formula & symmetry & system & functional & remark & result \\
\hline
P63mc InN(0001)A on Pm-3m SrTiO3(100) & - & - & ML-r²SCAN+rVV10 with HSE06 band edges & - & VBO (InN relative to SrTiO$_{3}$) 0.93 eV \\
Cs2SeSiO4 & Cmc21 & - & ML-r²SCAN+U and HSE06 & - & ε$_{s}$ 6.53 \\
niobium boron oxide glass (Nb$_{0.82}$B$_{0.18}$O$_{2.32}$) & - & - & ML-r²SCAN+rVV10 & a learned potential made the glass & mass density (ρ) 3.87 g/cm3 \\
EuHfMg$_{2}$O$_{6}$ & P4/mmm & - & ML-DFT (r2SCAN) & - & plasma energy ħω_p 1.54 eV \\
Ac$_{2}$Ca$_{3}$O$_{8}$Pd & C2/m & - & ML-DFT (r2SCAN) & - & effective mass of a hole (m*$_{h}$) 2.48 m₀ \\
AgCa$_{2}$Ni & Imma & - & ML-DFT (r2SCAN) & - & formation energy per atom -0.12 eV per atom \\
Cs8KLiAg6F24 & R3 & - & ML-DFT (r2SCAN) & - & effective mass of a hole (m*$_{h}$) 4.4 m₀ \\
AlIr6In & P4/mmm & - & ML-DFT (r2SCAN) & - & plasma energy ħω_p 4.82 eV \\
(001) HfIn$_{6}$Sc surface & P4/mmm & - & ML-DFT (r2SCAN) & - & E$_{vac}$ − E$_{F}$ 4.04 eV \\
CaCs$_{2}$Se$_{2}$SnTe$_{2}$ & Fmm2 & - & ML-HSE06+D3 & - & estimated band gap E$_{g}$ 2.12 eV \\
Fe$_{4}$Ni$_{2}$Pd$_{3}$Si$_{6}$Sn$_{9}$ & C2 & - & ML-DFT (r2SCAN) & - & shear modulus 53 GPa \\
H in the Mo matrix (T = 800 K) & - & - & ML-DFT (r2SCAN) & - & Gibbs energy of GB segregation -0.81 eV \\
Hf$_{3}$O$_{8}$Pt & P1 & neutral vacancy on the platinum sublattice (V$_\text{Pt}$), Pt-rich conditions & ML-DFT (r2SCAN) & - & defect formation enthalpy ΔH$_{f}$ 6.03 eV \\
ZrTe$_{3}$/H-terminated diamond(110) metal-semiconductor junction & - & - & ML-r²SCAN with HSE06 band edges & this method failed a lab check & n-type Schottky barrier height 4.78 eV \\
crystalline WVN2 on amorphous HfO2 & - & - & ML-DFT (r2SCAN) & a learned potential made the glass & work of separation W$_{sep}$ without relaxation 2.27 J m⁻² \\
Ru$_{3}$Nb on a ZrO$_{2}$ substrate & - & - & ML-DFT (r2SCAN) & a learned potential made the glass; this method failed a lab check & effective gate work function φ$_{m}$,eff 4.29 eV \\